ML estimates for materials that may not exist (not simulated directly).

ML-r2SCAN meta-GGA gives Si₈Pd₃Cu (space group P4/mmm, No. 123) a daylight through a 10 nm film of 21 %.
ML-r2SCAN meta-GGA gives Ti₂Nb₂Ga₃ (space group Cmmm, No. 65) a daylight through a 10 nm film of 22 %.
ML-r2SCAN meta-GGA predicts that Y6NiSb2 (space group P-62m) has a daylight through a 10 nm film of 38 %.
ML-r2SCAN meta-GGA predicts that ScGaRhAu (space group F4̄3m, No. 216) has a daylight through a 10 nm film of 40 %.
ML-r2SCAN meta-GGA predicts that Hf₆Pd₁₆P₇ (space group Fm3̄m, No. 225) has a daylight through a 10 nm film of 26 %.
ML-r2SCAN meta-GGA gives Sc4Ni2GeCu (space group R-3m) a daylight through a 10 nm film of 39 %.
ML-r2SCAN meta-GGA predicts that ThGe (space group Fm-3m) has a daylight through a 10 nm film of 32 %.
ML-r2SCAN meta-GGA gives Rh₃Ti (space group P321, No. 150) a daylight through a 10 nm film of 8.6 %.